Machine-learning estimates, not calculations

When the Re-on-B substitution and the Li-on-B substitution on neighbouring sites in h-BN in P63/mmc is calculated with ML-estimated HSE06 (remark: shallow levels aren't counted), the ε(-1/-2) above the valence band maximum is 4.81 eV.